Predictions of a model fitted to DFT for real and hypothetical materials (not calculations)

ML-r2SCAN+rVV10 run on Bi(0001) coating on Pd-ended PdCoO2(0001) (delafossite structure) (remark: this method failed a lab check) finished: work of separation = 2.54 J/m²
ML-r2SCAN+rVV10 run on Ni(001) coating on Ti-ended Ti2AlN(0001) (211 MAX structure) (remark: this method failed a lab check) finished: work of separation = 5.79 J/m²
ML-r2SCAN+rVV10 run on Ag(111) coating on NaTaO3(120) (orthorhombic perovskite structure) (remark: this method failed a lab check) finished: work of separation = 0.46 J/m²
ML-r2SCAN+rVV10 run on Al(001) on CaMoO4(112) (scheelite structure) (remark: this method failed a lab check) finished: work of separation = 0.85 J/m²
ML-r2SCAN+rVV10 run on Cu3Au(111) coating on LaScO3(100) (orthorhombic perovskite structure) (remark: this method failed a lab check) finished: work of separation = 1.12 J/m²
ML-r2SCAN+rVV10 run on Sr(111) on Mg2SiO4(100) (olivine structure) (remark: this method failed a lab check) finished: work of separation = 1.00 J/m²
ML-r2SCAN+rVV10 run on Fe(110) coating on CaO(001) (rock salt structure) (remark: this method failed a lab check) finished: work of separation = 1.08 J/m²
ML-r2SCAN+rVV10 run on CuPd(110) coating on NaTaO3(120) (orthorhombic perovskite structure) (remark: this method failed a lab check) finished: work of separation = 0.82 J/m²
ML-r2SCAN+rVV10 run on Cu(111) coating on TiSi2(010) (C49 structure) (remark: this method failed a lab check) finished: work of separation = 3.05 J/m²
ML-r2SCAN+rVV10 run on Co(0001) on Co-ended CoSi(111) (FeSi structure) (remark: this method failed a lab check) finished: work of separation = 3.78 J/m²
ML-r2SCAN+rVV10 run on Zn(0001) on KBr(110) (rock salt structure) (remark: this method failed a lab check) finished: work of separation = 0.34 J/m²
ML-r2SCAN+rVV10 run on Os(0001) coating on TiB(210) (FeB structure) (remark: this method failed a lab check) finished: work of separation = 5.15 J/m²
ML-r2SCAN+rVV10 run on Pd(001) coating on Ni2B(101) (CuAl2 structure) (remark: this method failed a lab check) finished: work of separation = 4.10 J/m²
ML-r2SCAN+rVV10 run on Pb(001) on Hf-ended HfB2(0001) (aluminium diboride structure) (remark: this method failed a lab check) finished: work of separation = 2.52 J/m²
ML-r2SCAN+rVV10 run on La(111) coating on PtSi(111) (MnP structure) (remark: this method failed a lab check) finished: work of separation = 3.28 J/m²
ML-r2SCAN+rVV10 run on Cd(0001) on Ti-ended Ti2SC(0001) (211 MAX structure) (remark: this method failed a lab check) finished: work of separation = 2.91 J/m²
ML-r2SCAN+rVV10 run on In(101) on MoO2(010) (tugarinovite structure) (remark: this method failed a lab check) finished: work of separation = 0.69 J/m²
ML-r2SCAN+rVV10 run on Al(111) coating on TiAl-ended Ti3AlN(001) (antiperovskite structure) (remark: this method failed a lab check) finished: work of separation = 2.59 J/m²
ML-r2SCAN+rVV10 run on TiN(001) on TiAl-ended Ti3AlC(111) (antiperovskite structure) (remark: this method failed a lab check) finished: work of separation = 2.72 J/m²
ML-r2SCAN+rVV10 run on RuAl(110) coating on NiSi2(110) (fluorite structure) (remark: this method failed a lab check) finished: work of separation = 3.84 J/m²
ML-r2SCAN+rVV10 run on Re(0001) coating on Ti2N(110) (anti-rutile structure) (remark: this method failed a lab check) finished: work of separation = 3.88 J/m²
ML-r2SCAN+rVV10 run on Cu3Au(111) on MoO2(100) (tugarinovite structure) (remark: this method failed a lab check) finished: work of separation = 1.27 J/m²
ML-r2SCAN+rVV10 run on CuZn(110) coating on TiSi-ended Ti5Si3(10−11) (Mn5Si3 structure) (remark: this method failed a lab check) finished: work of separation = 2.95 J/m²
ML-r2SCAN+rVV10 run on Ca(111) coating on YF3(001) (β-YF3 structure) (remark: this method failed a lab check) finished: work of separation = 0.97 J/m²
ML-r2SCAN+rVV10 run on La(001) coating on S-ended Ti2SC(0001) (211 MAX structure) (remark: this method failed a lab check) finished: work of separation = 2.90 J/m²
ML-r2SCAN+rVV10 run on Au(111) on VN(001) (rock salt structure) (remark: this method failed a lab check) finished: work of separation = 1.47 J/m²
ML-r2SCAN+rVV10 run on Bi(0001) coating on LaOBr(001) (matlockite structure) (remark: this method failed a lab check) finished: work of separation = 0.22 J/m²
ML-r2SCAN+rVV10 run on Ag(111) coating on CeO2(111) (fluorite structure) (remark: this method failed a lab check) finished: work of separation = 0.88 J/m²
ML-r2SCAN+rVV10 run on Cu3Au(111) on Nb-ended NbB2(0001) (aluminium diboride structure) (remark: this method failed a lab check) finished: work of separation = 4.12 J/m²
ML-r2SCAN+rVV10 run on Bi(0001) coating on N-ended Ta2N(0001) (ε-Fe2N structure) (remark: this method failed a lab check) finished: work of separation = 0.50 J/m²
ML-r2SCAN+rVV10 run on Cu3Au(111) on Bi2O3(−101) (bismite structure) (remark: this method failed a lab check) finished: work of separation = 0.76 J/m²
ML-r2SCAN+rVV10 run on CuAu(101) coating on Sr-ended SrHfO3(010) (orthorhombic perovskite structure) (remark: this method failed a lab check) finished: work of separation = 0.89 J/m²